Output of a DFT surrogate for real and hypothetical materials (not simulated directly).

1. GaNi2Mg3La2 [Cm], neutral V_{Ga}, Ga-rich: ML-DFT-r2SCAN energy of formation 2.10 eV
2. Pt6Ca2As [C2/m], neutral V_{Ca}, Ca-rich: ML-DFT-r2SCAN energy of formation 4.11 eV
3. HfCsAsSe [P21/m], neutral V_{As}, As-rich: ML-r²SCAN+rVV10 energy of formation 3.10 eV
4. MgB12H12 [P31c], neutral V_{H}, H-rich: ML-DFT-r2SCAN energy of formation 1.99 eV